Estimated by a model fitted to DFT

surrogate r2SCAN+rVV10 run on Fm-3m AcH2(111) on P63/mmc Lu(10-10) finished: work of separation W_sep = 1.7 J/m2